Neural-network predictions for materials that may not exist (not calculations):

ML-r2SCAN run on Ni8Si [I4/mmm] finished: orientation-averaged linear expansion coefficient α(300 K) = 11 ppm/°C
ML-r2SCAN+rVV10 with HSE06 band edges run on I4/mcm Ta2Si(101) on Pnma Ca2SiO4(100) (remark: this method failed a lab check) finished: n-type barrier height = 1.5 eV
ML-r2SCAN with HSE06 band edges run on Ca₄TiN₄ [P-1], P dopant on a N site (P(N)), in the growth that favours it most (remark: further charges may be stable) finished: formation energy ΔEf with the Fermi level at the center of the bandgap = 1.6 eV
ML-HSE06 run on CaPdV₂O₇ [Imma], interstitial O (Oᵢ) (remark: further charges may be stable) finished: trap level Et − Ev (-/0) = 0.8 eV
ML-r2SCAN run on In in Cu at 900 K finished: Gibbs free energy of grain boundary segregation = -0.5 eV
ML-r2SCAN run on NiGa/ZnO (0001) contact finished: interfacial energy σ = 1.1 J m⁻²
ML-r2SCAN+rVV10 run on amorphous La51Si39Zn10 oxide (remark: a learned potential made the glass) finished: per-atom formation energy = -3.3 eV atom⁻¹
ML-r2SCAN+U run on Ra6Al3Ga3WO18 [I4/mmm] (remark: without LO-TO splitting) finished: top zone-centre optical mode = 787 cm^-1
ML-r2SCAN run on ScGa/Si (111) contact, with interfacial S finished: interfacial energy σ = -0.3 J m⁻²
ML-r2SCAN+rVV10 run on Mn₃Pd₂ [P2/m] finished: bulk modulus B = 128 GPa
ML-DD-RSH-CAM run on AgMgGaSe3 [Cm], Al on Mg's site (remark: further charges may be stable) finished: trap level Et − Ev (0/+) = 1.8 eV
ML-r2SCAN+rVV10 run on 2L-Zr₅P₂S₄ (remark: this method failed a lab check) finished: work of separation W_sep = 0.37 J m⁻²